Estimated by a model fitted to DFT

ML-predicted HSE06 gives the As-C pair (As<sub>N</sub>–C<sub>Al</sub>) in aluminium nitride (remark: shallow levels aren't counted) a (2-/3-) defect level below the bottom of the conduction band of 0.58 eV. estimated HSE06 predicts that the Re-Si pair (Re<sub>Hf</sub>–Si<sub>Hf</sub>) in monoclinic hafnium dioxide (remark: shallow levels aren't counted) has a (3-/4-) defect level below the bottom of the conduction band of 0.18 eV.